Estimated by a model fitted to DFT

* h-BN [P63/mmc], Ba in place of one B atom paired with a Nb atom occupying a B site: ML-estimated HSE06 pair binding energy at total charge -1 1 eV
* diamond cubic Si [Fd-3m], Ag_Si-Al_Si complex: surrogate HSE06 binding energy with the Fermi level at the conduction band's bottom 0.37 eV
* 3C-SiC, first-neighbour pair formed by N at a site normally held by Si and interstitial O: ML-HSE06 fixed-charge binding energy for N_Si(0) + O_i(0) → N_Si–O_i(0) 1.21 eV
* InGaZnO4 [P2/m], complex of the Ga vacancy and one Re atom in place of a host Ga atom at nearest-neighbour separation, an ordered alloy: estimated HSE06 binding energy (positive if they attract) (Fermi level at the valence band's top) 0.28 eV
* monoclinic HfO2, As occupying one Hf site and the N_i defect on neighbouring sites: surrogate HSE06 binding energy of the pair in charge state +4 0.55 eV
* MgO [Fm-3m], F on O's site next to interstitial vanadium (V, which isn't a vacancy): estimated DFT-HSE06 E_bind (F_O^{•} + vanadium_i^{•} ⇌ (F_O-vanadium_i)^{••}, positive means attraction) -0.26 eV
* monoclinic ZrO2, Cu at an interstitial site adjacent to N occupying one O site: surrogate HSE06 binding energy of the pair in charge state +1 0.88 eV
* w-AlN, Cl on N's site next to Cl on N's site: surrogate HSE06 binding energy in the neutral charge state 0.49 eV
* CuAu-type InGaAs2, substitutional N on the As site adjacent to Mg occupying one Ga site, an ordered alloy: estimated HSE06 binding energy (positive if they attract) (between neutral defects) 0.76 eV
* α-Al2O3 [R-3c], C on Al's site next to P on O's site: ML-HSE06 binding energy for C_Al(+1) + P_O(+1) → C_Al–P_O(+2) 2.57 eV
* zinc-blende ZnSe, Si on Zn's site next to interstitial Mn: surrogate HSE06 binding energy for Si_Zn(+2) + Mn_i(0) → Si_Zn–Mn_i(+2) 0.34 eV
* wurtzite ZnO, complex of a chlorine atom at an interstitial site and interstitial nitrogen: ML-predicted HSE06 pair binding energy (Cl_i(+1) + N_i(-1) → Cl_i–N_i(0)) 1.31 eV
* hexagonal La2O3 [P-3m1], nearest-neighbour pair of the Hf_La substitutional defect and Fe on the La sublattice: ML-HSE06 pair binding energy at total charge -2 0.66 eV
* zinc-blende AlAs, Te_As-F_i complex: estimated HSE06 binding energy (positive if they attract) (Fermi level at the valence band's top) -0.32 eV
* ZrSiO4 [I41/amd], Hf on Si's site next to interstitial Cr: surrogate HSE06 pair binding energy (Hf_Si(0) + Cr_i(+3) → Hf_Si–Cr_i(+3)) 0.25 eV
* rutile GeO2 [P42/mnm], N_i defect directly beside B at a site normally held by Ge: estimated HSE06 complex binding energy for total charge 0 1.72 eV